Formula & Space group & Functional & Modulus of rigidity [GPa] \\
\hline
ZnCdCa$_{3}$P$_{2}$S$_{2}$ & P2/m, no. 10 & ML-r²SCAN+rVV10 & 43.2 \\
NbCa6Ge & Fm-3m & ML-r2SCAN meta-GGA & 16.4 \\
PdYSi$_{3}$ & Cmce, no. 64 & ML-r2SCAN meta-GGA & 61 \\
PtCoSi & F$\bar{4}$3m, no. 216 & ML-r2SCAN meta-GGA & 76 \\